According to ML-revTPSS, Hf10LaRu5Sr2 in P6/mmm, hexagonal has a ρ of 10.8 g cm⁻³.

At the ML-r2SCAN+U level, TmCrO4 in I4122 (remark: 4f moments left out) shows a spin wave (SW) bandwidth WSW of 51 meV.